| Crystal | Symmetry | Case | Functional | Remark | Donor level (0/+1) above Ev [eV] |
|---|---|---|---|---|---|
| CsGdMgSe3 | Cmcm | substitutional aluminum impurity at the magnesium site (Al_Mg) | ML-r2SCAN+rVV10 with HSE06 band edges | further charges may be stable | 3.0 |
| KCd2Ag3Ge2Se8 | I-42m | interstitial hydrogen (H_i) | ML-r2SCAN with HSE06 band edges | further charges may be stable | 0.9 |
| CaLiAs | P-62m | substitutional oxygen impurity at the arsenic site (O_As) | ML-r2SCAN with HSE06 band edges | further charges may be stable | 1.1 |
| Ba2Y(CO3)2F3 | Pbcn | substitutional zirconium impurity at the yttrium site (Zr_Y) | ML-r2SCAN with HSE06 band edges | further charges may be stable | 5.3 |
| rubidium cadmium chloride (RbCdCl3) | Pnma | substitutional terbium impurity at the cadmium site (Tb_Cd) | ML-r2SCAN+rVV10 with HSE06 band edges | further charges may be stable; 4f levels left out | 4.1 |
| BaIn2O4 | P21/m | substitutional chlorine impurity at the oxygen site (Cl_O) | ML-hybrid DFT (HSE06) | further charges may be stable | 3.7 |
| La10Gd3Tm3O24 | Pmna | interstitial O | ML-DD-RSH-CAM | further charges may be stable; 4f levels left out | 1.3 |
| ZrMnF6 | C2/m | Nb on Zr's site | ML-r2SCAN+rVV10 with HSE06 band edges | further charges may be stable | 3.1 |
| silver indium selenide (AgInSe2) | I-42d | substitutional cadmium impurity at the silver site (Cd_Ag) | ML-hybrid DFT (HSE06) | further charges may be stable | 0.9 |
| SrSbPH2O7 | C2/c | native oxygen interstitial (O_i) | ML-r2SCAN with HSE06 band edges | further charges may be stable | 1.7 |
| BaCaTiO4 | P21/c | substitutional niobium impurity at the titanium site (Nb_Ti) | ML-hybrid DFT (HSE06) | further charges may be stable | 4.6 |
| Na3TaVAg3O8 | P212121 | O vacancy | ML-DD-RSH-CAM | further charges may be stable | 2.3 |